Estimates, from a fitted model

At room temperature, CeRhPb$_{2}$ intermetallic has an ML-estimated melting point of 1500 K.